Estimates, from a fitted model

# ML-estimated modulus of rigidity [gigapascals]; ML-estimated energy of formation [eV/atom]; ML-estimated highest Raman-active frequency [cm⁻¹]; ML-estimated Debye temperature [kelvin]; ML-estimated volume per atom [Å³]
Nb2RbPO10: 33.1 -2.5 1170 366 15.5
TaNbGa: 90 -0.28 298 323 16.9
Na0.4Li0.6I: 10.2 -1.4 190 177 30
Fe2.9204Cd0.0596O4: 61 -1.7 643 527 10.3
Ni2CO4: 69 -1.4 1435 576 9.4
SnV: 66 -0.17 297 344 18.7
SP7: 17.9 -0.09 561 294 21
KLa5H2S9: 25.9 -2.0 875 257 23
Al3Pt4.9V0.1: 73 -0.9 350 278 14.4
Ni3O0.033N1.067C1.8: 83 0.13 1063 458 9.1
cubic KSrF3 (Pm-3m): 22.6 -3.7 340 336 19.0
Al0.5Mn2B2Pt0.5: 110 -0.42 747 541 9.8
W2K7Cl15: 7.0 -1.8 338 172 28
Sr5SiB2: 17.0 -0.29 429 226 32
Tb2S2O7: 38.4 -2.7 1048 378 13.1
Nb3.72Al0.28: 37.1 -0.07 267 276 17.9
Ti3Si0.6Ge0.4C2: 135 -0.9 682 740 12.1
Eu2Si2O7: 54 -3.4 979 429 13.0
ZnCsF3: 23.0 -2.9 415 272 17.1
Se0.9S0.1: 9.6 0.01 366 153 27
Mn2.43Fe0.47Ca0.12Al1.98Ti0.3Si2.7O12: 92 -2.9 991 708 10.0
Mg2Si0.92Ge0.08: 47.7 -0.23 285 569 21
NiH2: 60 0.01 1176 589 5.8
Si3SnTe4: 15.5 -0.19 356 194 29